Machine-learning estimates, not calculations

Formula  Symmetry  System  Functional  Remark  Result
Hf0.5Zr0.5O2 in hafnia's polar orthorhombic form, with Hf and Zr in alternate (001) planes  -  first-neighbour pair formed by substitutional Zn on the Hf site and the Lu_Hf substitutional defect  ML-estimated HSE06  shallow levels aren't counted  CBM-referenced depth of ε(-1/-3) 4.1 eV
baddeleyite-type HfO2  -  Br_O-K_i pair  ML-predicted HSE06  shallow levels aren't counted  depth of the 0/-2 level below the CBM 0.07 eV
monoclinic ZrO2  -  P substituting for Zr immediately neighbouring Ba on the Zr sublattice  ML-estimated HSE06  shallow levels aren't counted  -1/-3 level below the conduction band minimum 0.62 eV
alpha-quartz GeO2  P3121  Fe in place of one Ge atom next to a Co interstitial  ML-estimated HSE06  shallow levels aren't counted  +2/+1 transition level relative to the CBM (downward) 4.24 eV
anatase O₂Ti  -  vanadium interstitial next to Be on the Ti site  ML-HSE06  shallow levels aren't counted  E_CBM - E(0/+) 0.59 eV
α-Al2O3  -  V_Al-Na_i complex  surrogate HSE06  shallow levels aren't counted  +1/0 thermodynamic level below the CBM 7.16 eV
rutile SnO2  -  Ca_Sn-La_Sn pair  estimated HSE06  shallow levels aren't counted  CBM-referenced depth of ε(-2/-3) 0.75 eV
cubic diamond (C)  -  Ga on C's site next to a vacancy of C  ML-estimated HSE06  shallow levels aren't counted  depth of the 0/-1 level below the CBM 3.84 eV
zinc-blende GaAs  F-43m  nearest-neighbour pair of one Ag atom in place of a host Ga atom and the Mg_Ga substitutional defect  surrogate HSE06  shallow levels aren't counted  distance of the 0/-1 level below the conduction band 1.25 eV
cubic Y2O3  -  silicon replacing an yttrium atom beside a S_O substitution  ML-HSE06  shallow levels aren't counted  +1/-1 thermodynamic level below the CBM 0.94 eV
Ge-I  -  interstitial Li next to interstitial Na  surrogate HSE06  shallow levels aren't counted  depth of the +2/0 level below the CBM 0.13 eV
α-quartz SiO2  -  C_Si-I_O complex  surrogate HSE06  shallow levels aren't counted  +2/+1 level below the conduction band minimum 7.07 eV
B4 ZnO  -  In_Zn-P_O complex  ML-predicted HSE06  shallow levels aren't counted  depth of the +1/0 level below the CBM 1.69 eV
diamond cubic Si  Fd-3m  La on the Si site beside a Cl_Si substitution  ML-predicted HSE06  shallow levels aren't counted  distance of the +2/+1 level below the conduction band 0.56 eV
zinc-blende InP  -  complex of a Cl_P substitution and a P_In substitution  ML-predicted HSE06  shallow levels aren't counted  depth of the +2/+1 level below the CBM 0.31 eV
3C-SiC  F-43m  Cl-on-Si substitution directly beside Cu occupying one Si site  surrogate HSE06  shallow levels aren't counted  charge transition level (+1/0) below the conduction band minimum 1.25 eV